A fitted model's guesses for possibly hypothetical materials

zinc cadmium iridium selenide Zn4Cd2Ir2Se9 (space group P-421m) / ML-r²SCAN and r²SCAN+rVV10 / vibrational part of the static dielectric constant: 2.8
Mg8Sc9In10Fe6Ru3 (space group P4/nmm) / ML-r2SCAN / bulk modulus: 74 GPa
magnesium gold chromium oxide Mg2AuCr2O8 (space group P-1) / ML-HSE06 / saturation magnetisation μ_0M_s: 0.03 T
rhombohedral Al2O3(01-12) grown on trigonal BaMg2P2(0001) / ML-r²SCAN+rVV10 with HSE06 band edges / conduction band lineup (film measured from the substrate): 2.9 eV